Values estimated by a neural network for known or invented materials (not calculations).

amorphous 75.8MgO–24.2Sc2O3 (mol%); ML-HSE06 (remark: a learned potential made the glass); estimated Eg including tail states 4.72 eV
amorphous 56MgO–40.4SiO2–3.6La2O3 (mol%); ML-HSE06 (remark: a learned potential made the glass); estimated Eg including tail states 5.39 eV
a-Sb78Se22; ML-HSE06 (remark: a learned potential made the glass); estimated bandgap energy with band tails omitted 1.22 eV
amorphous Ga34Se49Te17; ML-HSE06 (remark: a learned potential made the glass); estimated bandgap energy with band tails omitted 2.02 eV
a-As32Si15Se53; ML-r2SCAN+D3 (remark: a learned potential made the glass); estimated bandgap energy with band tails omitted 1.90 eV
amorphous 80.2Ga2O3–19.8MgO (mol%); ML-HSE06 (remark: a learned potential made the glass); estimated Eg including tail states 4.10 eV
a-Ga25Ge28Se29Te18; ML-HSE06 (remark: a learned potential made the glass); estimated bandgap energy with band tails omitted 1.79 eV
amorphous Te78Y13Al9 oxide; ML-r2SCAN (remark: a learned potential made the glass); estimated Eg including tail states 2.52 eV
amorphous Si86Al9Ti5 oxide; ML-HSE06 (remark: a learned potential made the glass); estimated Eg including tail states 5.09 eV
a-Ga0.56Sc0.44O1.128N0.248; ML-HSE06 (remark: a learned potential made the glass); estimated Eg including tail states 3.77 eV
amorphous Si97Ti3 oxynitride with 26% N; ML-r2SCAN (remark: a learned potential made the glass); estimated Eg including tail states 2.50 eV
amorphous 33.6Al2O3–60.1SiO2–6.3Y2O3 (mol%); ML-r2SCAN (remark: a learned potential made the glass); estimated Eg including tail states 4.52 eV